Values estimated by a neural network for real and hypothetical materials (not calculations)

Task: estimate the ML model of a dielectric-dependent hybrid with spin–orbit coupling result for KTaO3/Ba0.5Pb0.5Hf0.75Ge0.25O3 on SrHfO3(001) (remark: this method failed a lab check).
Answer: hole barrier from the first layer into the second -0.40 eV